Approximate values: calculated results with some random noise added.

The value we adopt for the approximate HSE06 binding energy (positive if they attract) (between neutral defects) of the H-H pair (H_i–H_i) in theta-Al2O3 is about 4.0 eV.
Based on approximate HSE06, the binding energy (positive if they attract) (between neutral defects) for the B-H pair (B_Si–H_i) in 4H-SiC is estimated at about 4.6 eV.
Turning to the vacancy-H pair (V_Ge–H_i) in diamond-cubic Ge, the approximate HSE06 binding energy (positive if they attract) (between neutral defects) amounts to about 2.34 eV.
If approximate HSE06 is used for the Sc-H pair (Sc_Mg–H_i) in rock-salt MgO, the resulting binding energy (positive if they attract) (between neutral defects) is about 3.76 eV.
Q: What is the approximate HSE06 binding energy (positive if they attract) (between neutral defects) for the C-Ti pair (C_Al–Ti_Al) in α-Al2O3 (remark: C_Al–Ti_Al(0) has rearranged away from the named sites)? A: about 1.02 eV.
Based on approximate HSE06, the binding energy (positive if they attract) (between neutral defects) for the Si-H pair (Si_As–H_i) in cubic BAs is estimated at about 1.81 eV.
Note that the approximate HSE06 binding energy (positive if they attract) (between neutral defects) for the Si-O pair (Si_C–O_i) in 4H-SiC is about 0.63 eV.
With the approximate HSE06 functional, the binding energy (positive if they attract) (between neutral defects) for the In-In pair (In_Ge–In_Ge) in diamond-cubic Ge (Fd-3m, #227) works out to 0.25 eV.
The short answer is that the approximate HSE06 binding energy (positive if they attract) (between neutral defects) for the N-vacancy pair (N_O–V_O) in rutile SnO2 (P4_2/mnm, #136) is 0.84 eV.
If approximate HSE06 is used for P on Si's site next to P on Si's site in β-Si3N4 (P63/m), the resulting binding energy (positive if they attract) (between neutral defects) is about 2.93 eV.
For Ca on Ga's site next to a vacancy of O in β-Ga2O3 (C2/m), we find the approximate HSE06 binding energy (positive if they attract) (between neutral defects) to be about 2.2 eV.
Checked the approximate HSE06 binding energy (positive if they attract) (between neutral defects) for the Ga-Sc pair (Ga_Zr–Sc_Zr) in m-ZrO2 (remark: the host may rearrange around Ga_Zr–Sc_Zr(0)) and got 1.95 eV.
The short answer is that the approximate HSE06 binding energy (positive if they attract) (between neutral defects) for the Al-Ge pair (Al_La–Ge_La) in hexagonal La2O3 is about 0.4 eV.
System: Mg on Ga's site next to Zn on Ga's site in zinc-blende GaP (F-43m); functional: approximate HSE06; binding energy (positive if they attract) (between neutral defects): -0.14 eV.
For the F-W pair (F_S–W_Mo) in molybdenite (MoS2) (P6_3/mmc, #194), the binding energy (positive if they attract) (between neutral defects) at the approximate HSE06 level of theory is -0.42 eV.
Modelling Cl on C's site next to P on C's site in 4H-SiC (P63mc) with approximate HSE06, one finds that the binding energy (positive if they attract) (between neutral defects) is 0.89 eV.
